At the ML-DFT (r2SCAN) level, Mo₂B on an InGaP₂(001) substrate shows an interfacial energy of 1.02 J m-2.

At the ML-r2SCAN with HSE06 band edges level, Te on P's site in CdP2 (I4122) (remark: further charges may be stable) shows a donor level (+1/0) above E_v of 1.37 eV.

According to ML-hybrid DFT (HSE06), K₃Sc₃As₂P (R3̄m, #166) has a predicted E_g of 0.00 eV.

At the ML-r2SCAN+rVV10 with HSE06 band edges level, P-3m1 Ge2Sb2Te5(0001) on I41/a SrMoO4(112) shows a valence band offset of Ge₂Sb₂Te₅ with respect to SrMoO₄ of 3.50 eV.

According to ML-DFT (r2SCAN), ScTa3N6 (C2) has a hole effective mass of 1.07 mₑ.

At the ML-DFT (r2SCAN) level, Ba3Ra3Fe4N8 (P21) (remark: without LO-TO splitting) shows a highest-frequency Γ mode without LO–TO splitting of 699 cm⁻¹.

According to ML-r2SCAN+U+rVV10, Cs₂Rb₂Fe₅Br₁₆ (P1̄, #2) has an effective mass of electrons of 26.6 mₑ.

According to ML-r2SCAN+rVV10, a-Si-Ti-W-Ta-O (cation ratio Si:Ti:W:Ta = 65:14:13:8) (remark: a learned potential made the glass) has an E_form of -2.87 eV atom⁻¹.

According to ML-r2SCAN+rVV10, KLaSeS (R3m) (at 300 K) has a k_L (no isotope scattering) of 3.6 W/(m K).

At the ML-DFT (r2SCAN) level, the (221) surface of W₃Al (Pm3̄n, #223) shows an E_vac − E_F of 4.36 eV.

At the ML-DFT (r2SCAN) level, PtGa₂ on a GaN(0001) substrate shows an interfacial energy of 1.53 J m-2.

At the ML-r2SCAN+rVV10 level, C₁₅H₈Cl₄In₂S (P1, #1) shows a hole effective mass of 5.3 mₑ.

According to ML-r2SCAN+rVV10, hexagonal BN(0001) grown on MgBe₂N₂(0001) (remark: this method failed a lab check) has a work of interfacial separation of 0.41 J m-2.

At the ML-DFT (r2SCAN) level, ZnCN2 (R-3m) shows a predicted E_g of 2.68 eV.

According to ML-DFT (r2SCAN), the neutral S vacancy in Ca₂P₂S₆ (P2₁/c, #14) (under sulfur-rich conditions) has a defect formation energy of 1.36 eV.

According to ML-r2SCAN+rVV10 with HSE06 band edges, Se vacancy in BaSe3 (P-421m) (in the growth that favours it most) (remark: further charges may be stable) has an E_form (E_F at midgap) of 0.75 eV.

According to ML-DFT (r2SCAN), Lu₄Al₃InO₈F₈ (C2/c, #15) has an ε_∞ of 3.03.

According to ML-DFT (r2SCAN), Ti₅Co₂AgC₅ (Pmma, #51) has a bulk modulus B_0 of 205 GPa.

At the ML-r2SCAN+rVV10 level, amorphous As34Ge20S42Ti4 (remark: a learned potential made the glass) shows an E_form of -0.18 eV atom⁻¹.

At the ML-DFT (r2SCAN) level, the (111) surface of BaPt₂P (I4₁/amd, #141) shows a CO adsorption energy (r2SCAN) of -1.58 eV.

According to ML-r2SCAN+rVV10, Ni₃Sn₄(001) grown on SiO₂(001) [I4̄2d], coincidence cell 2 (remark: this method failed a lab check) has a work of interfacial separation of 1.53 J m-2.

According to ML-DFT (r2SCAN), Al₃₀Si₈Sb₁₀Te₉Se₈ (C2, #5) has a ΔH_f of -0.39 eV atom⁻¹.

According to ML-DFT (r2SCAN), Na2Cu4S3 (C2/m) has a hole effective mass of 0.50 mₑ.

At the ML-DFT (r2SCAN) level, YCuBiAuO₄ (P2₁/c, #14) (remark: without LO-TO splitting) shows a highest-frequency Γ mode without LO–TO splitting of 652 cm⁻¹.

At the ML-DFT (r2SCAN) level, the neutral Al vacancy in Sr₃YAl₈ (R3m, #160) (under aluminum-rich conditions) shows a defect formation energy of 1.38 eV.

According to ML-hybrid DFT (HSE06), SrBeAlSb₃Te₅ (C2/c, #15) (remark: without LO-TO splitting) has a highest-frequency Γ mode without LO–TO splitting of 533 cm⁻¹.

At the ML-DFT (r2SCAN) level, a film of crystalline HfMoC₂ on ZrO₂ (remark: a learned potential made the glass) shows an unrelaxed W_sep of 2.17 J m-2.

According to ML-r2SCAN+rVV10, the (001) surface of NpSbS₃ (C2/m, #12) has an E_vac − E_VBM of 5.15 eV.

According to ML-DFT (r2SCAN), the (100) surface of BaRh2In2 (P4/nmm) has an E_vac − E_F of 3.48 eV.

According to ML-r2SCAN+rVV10, the neutral N vacancy in Ca₂PtN (Cmcm, #63) (under nitrogen-rich conditions) has a defect formation energy of 1.42 eV.

According to ML-DFT (r2SCAN), a-Si-Sr-La-O (cation ratio Si:Sr:La = 51:40:9) (remark: a learned potential made the glass) has a predicted band gap including tail states of 4.34 eV.

At the ML-r2SCAN+rVV10 level, GeSiSe₄ (Aea2, #41) shows a hole effective mass of 1.30 mₑ.